Note: every value here is a machine-learned estimate of the named method's result; none was calculated or measured. Some random noise has been added.

Note on a defect pair of vanadium at an interstitial site and a vacancy on the O sublattice in rutile (titania): E_bind (energy cost of separating the pair) for neutral pair from neutral constituents with ML-predicted HSE is -0.6 eV.
The entry for 1L MoS2 containing one antimony atom in place of a host S atom and a single sodium adatom as nearest neighbours records the ML-predicted HSE neutral binding energy (referenced to the two isolated neutral defects, positive if pairing is favoured) as 1.5 eV.
The value we adopt for the ML-predicted HSE E_bind (neutral defects, energy cost of separating the pair) of a nearest-neighbor Br_Sb–Ruᵢ pair in GaSb (gallium(III) antimonide) is 1.2 eV.
Based on ML-predicted HSE, the binding energy of the complex (positive means attraction) for neutral pair from neutral constituents for a Zn_Sc-Pt_i pair in cubic O3Sc2 is estimated at about 5.2 eV.
Going by ML-predicted HSE, the binding energy (positive if they attract) (between neutral defects) for the Ag_Ge–Bi_O complex in α-quartz GeO2 (P3121) should be 5.4 eV.
This section concerns fluorine incorporated on the oxygen sublattice adjacent to the oxygen self-interstitial (F$_{\mathrm{O}}$–O$_{\mathrm{i}}$) in B1 MgO, whose E$_{bind}$ for neutral pair from neutral constituents (energy cost of separating the pair) in ML-predicted HSE is about 5.09 eV.
Note on fluorine at an interstitial site paired with silver at an interstitial site in 2H-Se<sub>2</sub>W: E<sub>bind</sub> (neutral pair from neutral constituents, > 0 is attractive) with ML-predicted HSE is about 1.0 eV.
